CuMg<sub>3</sub>La in Cmmm / ML-r2SCAN / elastic modulus c<sub>44</sub>: 31.1 GPa
BiNi<sub>2</sub>SbO<sub>6</sub>(0 0 1) surface in C2/m / ML-r2SCAN / predicted E<sub>g</sub>(surface): 2.30 eV
Zn<sub>2</sub>Ir<sub>3</sub>Mn in P4/mmm / ML-r2SCAN / largest spin magnetic moment in an atom-centered sphere: 3.58 μB
Ce(001) on TiSi2(001) (C54 structure) / ML-r2SCAN+rVV10 (remark: this method failed a lab check) / interfacial work of adhesion (bounded above by 2γ of the metal): 2.95 J m-2
Co<sub>6</sub>La<sub>12</sub>Sb in Im-3 / ML-r2SCAN / interband contribution to ε<sub>2</sub> at 1.25 eV: 34.1
rhombohedral MgAl<sub>2</sub>Se<sub>4</sub>(0001) contacted by monoclinic MoO<sub>2</sub>(10-1) / ML-r2SCAN+rVV10 with HSE06 band edges (remark: this method failed a lab check) / p-SBH: 0.38 eV
Sn<sub>2</sub>Rh<sub>2</sub>Sr in I4/mmm / ML-r2SCAN (remark: probably metallic, and in good metals electrons carry most of the heat) / minimum lattice thermal conductivity κ<sub>min</sub>: 0.610 W/(m·K)
Rh<sub>2</sub>MnLa in P4/mmm / ML-r2SCAN / wavelength of the reflectance dip: 476 nm